Task: estimate the ML-HSE06 result for LaHfTaO6 in P21/m.
Answer: static k value 22.7

Task: estimate the ML-r2SCAN result for RbNaMg$_{2}$H$_{2}$C$_{2}$S$_{8}$ in P$\bar{1}$.
Answer: static k value 6.6